A fitted model's guesses for possibly hypothetical materials (not first-principles results):

La3Ru2Pd2Sn4 in Immm, No. 71 was studied in ML-DFT (r2SCAN), where its interband ε2 (0.5 eV) equals 45.1.
Within ML-DFT (r2SCAN), La2Au3In in Imm2, No. 44 is found to have an interband ε2 (0.5 eV) of 73.